{"compound": "InGaAs (In fraction 0.4375)/InP, pseudomorphic on InAs(001)", "method": "ML-HSE06+SOC", "predicted first layer's gap [eV]": 0.29}
{"compound": "Al0.0625Ga0.9375As0.4375P0.5625/GaAs0.5Sb0.5 on GaAs(001)", "method": "ML-HSE06+SOC", "predicted first layer's gap [eV]": 1.8}
{"compound": "InAs/Al0.5625Ga0.4375Sb on In0.125Al0.875Sb(001)", "method": "ML-HSE06+SOC", "predicted first layer's gap [eV]": 0.17}
{"compound": "InGaAs (In fraction 0.5)/AlAsP (P fraction 0.8125), pseudomorphic on InP(001)", "method": "ML-HSE06+SOC", "predicted first layer's gap [eV]": 0.7}
{"compound": "InSb/Hg0.5Cd0.5Se0.0625Te0.9375, pseudomorphic on CdTe(001)", "method": "ML-HSE06+SOC", "predicted first layer's gap [eV]": 0.09}
{"compound": "InAs/In0.8125Al0.1875As0.75P0.25, pseudomorphic on In0.75Al0.25As(001)", "method": "ML-HSE06+SOC", "predicted first layer's gap [eV]": 0.32}
{"compound": "GeSn (Sn fraction 0.09375)/SiGe (Ge fraction 0.25), pseudomorphic on GaAs(001)", "method": "ML-HSE06+SOC", "predicted first layer's gap [eV]": 0.39}
{"compound": "In0.625Al0.375Sb/AlSb on InAs(110)", "method": "ML-HSE06+SOC", "predicted first layer's gap [eV]": 0.6}